These calculated values have been blurred a little, so none is exact

1. wurtzite GaN, interstitial F beside Li substituting for Ga: approximate HSE06 (remark: Li_Ga–F_i(+1) can rearrange into a lower defect; Li_Ga–F_i(0) can rearrange into a lower defect; Li_Ga–F_i can rearrange into a lower defect) depth of the +1/0 level below the CBM 2.52 eV